Machine-learning estimates, not calculations

estimated HSE06 gives the interstitial Cr atom in the 0 charge state in HfO2 (monoclinic) a diffusion barrier of 2.51 eV.